Estimated by a model fitted to DFT

diamond-cubic Ge, silicon replacing a germanium atom beside ruthenium on the germanium site; ML-predicted HSE06; binding energy at E_F = mid-gap -0.05 eV